Task: estimate the ML-r²SCAN result for monoclinic AgCaSi2 [Pm].
Answer: shear modulus 41.6 GPa

Task: estimate the ML-r²SCAN result for tetragonal SnRh2ScAs [P4/nmm].
Answer: shear modulus 36.4 GPa